Surrogate-model predictions

crystal  theory  work of separation W$_{sep}$ [J m-2]
orthorhombic Cu$_{2}$SnTe$_{3}$(101) with a cubic Rh(111) overlayer  ML-predicted r2SCAN+rVV10  2.04